Surrogate-model predictions for materials that may not exist:

When F-43m BeTe(110) on P-3m1 BaMg2Bi2(10-11) is calculated with ML-r2SCAN+rVV10 with HSE06 band edges, the Ev(BeTe) - Ev(BaMg2Bi2) is -1.77 eV.
When monolayer ZrSe3 on Al(100) is calculated with ML-r2SCAN+rVV10 with HSE06 band edges (remark: this method failed a lab check), the Ec − EF at the interface is 0.28 eV.
When S on Se's site in MnGaTeSe (space group Cc) is calculated with ML-r2SCAN+rVV10 with HSE06 band edges (remark: further charges may be stable), the acceptor level (0/-) above Ev is 1.87 eV.
We ran an ML model of a learned potential on amorphous Ge44Sb12Te44 and found that its mass density ρm is 5.50 g/cm³.